| crystal | space group | system | theory | remark | result |
|---|---|---|---|---|---|
| a-MgSiZrOx (Mg:Si:Zr = 64:25:11) | - | - | ML-r2SCAN+rVV10 | a learned potential made the glass | Young's modulus E 116 GPa |
| YZrNi2P2 | P-3m1 | (10-10) surface | an ML model of the study of adsorption in HSE06 (starting from r2SCAN's structures) | - | ΔE_H* (HSE06) -1.14 eV |